## film of NaCl-type NdTe(100) on rhombohedral Al2O3(01-12)
ML-r2SCAN+rVV10 with HSE06 band edges results
remark: this method failed a lab check; 4f levels left out
p-SBH: 5.27 eV

## film of fcc Au(100) on cubic TiPtGe(110)
ML-r2SCAN+rVV10 with HSE06 band edges results
remark: this method failed a lab check
p-SBH: 0.46 eV

## film of monoclinic Pd5B2(201) on rhombohedral Sb2Te3(0001)
ML-r2SCAN+rVV10 with HSE06 band edges results
remark: this method failed a lab check
p-SBH: 0.25 eV

## film of tetragonal W2B(001) on cubic SiC2N4(111)
ML-r2SCAN+rVV10 with HSE06 band edges results
remark: this method failed a lab check
p-SBH: 2.94 eV